Machine-learning estimates, not calculations

With ML-predicted r²SCAN+rVV10, we obtain for tetragonal yttrium disilicide (103) grown on silicon (100) (remark: this method failed a lab check: work of separation) a W_sep of 1.81 J/m^2.